Machine-learning estimates, not calculations

According to surrogate r2SCAN+rVV10, the HfSiO4(110) (I41/amd)/ZnFe2O4(100) (Fd-3m) interface has a work of separation of 1.5 J/m2.
At the surrogate r2SCAN+rVV10 level, P-62m TaN(10-10) on P63/mmc InGaO3(0001) (remark: this method failed a lab check: work of separation) shows a work of separation of 2.7 J/m2.
According to surrogate r2SCAN+rVV10, the Cu(100) (Fm-3m)/Tc(0001) (P63/mmc) interface has a work of separation of 3.9 J/m2.
According to surrogate r2SCAN+rVV10, the Mo2B(211) (I4/mcm)/Ho(0001) (P63/mmc) interface has a work of separation of 3.7 J/m2.
According to surrogate r2SCAN+rVV10, the Nb3Te(111) (Pm-3n)/LaVO4(001) (P21/c) interface (remark: this method failed a lab check: work of separation) has a work of separation of 1.9 J/m2.
At the surrogate r2SCAN+rVV10 level, the AgScO2(01-12) (R-3m)/RuSi(110) (P213) interface shows a work of separation of 1.6 J/m2.
At the surrogate r2SCAN+rVV10 level, Fm-3m TbAs(100) on P63/mmc Ti3AlC2(0001) shows a work of separation of 2.5 J/m2.
According to surrogate r2SCAN+rVV10, the TaP(001) (I41md)/SrSi6N8(100) (Imm2) interface (remark: this method failed a lab check: work of separation) has a work of separation of 3.7 J/m2.
At the surrogate r2SCAN+rVV10 level, the Sc5Ge3(0001) (P63/mcm)/Cu2CdSiSe4(010) (Pmn21) interface (remark: this method failed a lab check: work of separation) shows a work of separation of 1.9 J/m2.
According to surrogate r2SCAN+rVV10, P6/mmm SrAg5(10-10) on Fm-3m SrF2(111) (remark: this method failed a lab check: work of separation) has a work of separation of 0.6 J/m2.
According to surrogate r2SCAN+rVV10, I4/m Nb21S8(100) on P63/mcm Y5Ge3(10-10) has a work of separation of 2.6 J/m2.
At the surrogate r2SCAN+rVV10 level, a Ba(110)/baddeleyite-type HfO2(001) stack (remark: this method failed a lab check: a work of adhesion's change between two substrates) shows a work of separation of 1.3 J/m2.
According to surrogate r2SCAN+rVV10, a Cr(110)/Sr-ended SrZrO3(101) stack (remark: this method failed a lab check: a work of adhesion's change between two substrates) has a work of separation of 1.6 J/m2.
According to surrogate r2SCAN+rVV10, the Ti(0001) (P63/mmc)/Pr2O2S(0001) (P-3m1) interface (remark: this method failed a lab check: work of separation) has a work of separation of 2.1 J/m2.
According to surrogate r2SCAN+rVV10, I41/amd Sn(100) on Fm-3m Na2O(111) (remark: this method failed a lab check: work of separation) has a work of separation of 0.4 J/m2.
According to surrogate r2SCAN+rVV10, the Ti2AlN(0001) (P63/mmc)/Ti3AlN(110) (Pm-3m) interface has a work of separation of 4 J/m2.
According to surrogate r2SCAN+rVV10, Cu(001) on CoSi2(110) (fluorite structure) (remark: this method has passed no lab check, and failed one on pairs that react) has a work of separation of 3.3 J/m2.
At the surrogate r2SCAN+rVV10 level, the SrGd2O4(001) (Pnma)/ZnSe(110) (F-43m) interface shows a work of separation of 0.6 J/m2.
According to surrogate r2SCAN+rVV10, the Zr3Te(110) (I-4)/YTaO4(001) (P2/c) interface (remark: this method failed a lab check: work of separation) has a work of separation of 2.3 J/m2.
According to surrogate r2SCAN+rVV10, I4/mmm VNi3(001) on P21/c Ba3As14(010) (remark: this method failed a lab check: work of separation) has a work of separation of 2.7 J/m2.
According to surrogate r2SCAN+rVV10, P6222 NbSi2(10-10) on F-43m CdTe(110) (remark: this method failed a lab check: work of separation) has a work of separation of 1.4 J/m2.
At the surrogate r2SCAN+rVV10 level, I4/m Ba2CaWO6(112) on Fm-3m AgBr(100) shows a work of separation of 0.8 J/m2.
According to surrogate r2SCAN+rVV10, a Rh(001)/LiGaO2(010) stack (remark: this method failed a lab check: a work of adhesion's change between two substrates) has a work of separation of 1.8 J/m2.
According to surrogate r2SCAN+rVV10, the Ni3N(10-11) (P6322)/Ag3Sn(001) (Pmmn) interface has a work of separation of 3 J/m2.